Calculated results with some random noise added

Crystal & System & Theory & Ε(+2/+1) above the valence band maximum [eV] \\
\hline
m-ZrO2 & one H atom in an interstitial position directly beside the O_i defect & approximate HSE06 & 0.51 \\